Machine-learning estimates, not calculations

crystal  theory  remark  work of separation [J/m²]
hexagonal Nb3Se4(10-10)/cubic TiPtGe(110) interface  surrogate r2SCAN+rVV10  this method failed a lab check: work of separation  1.7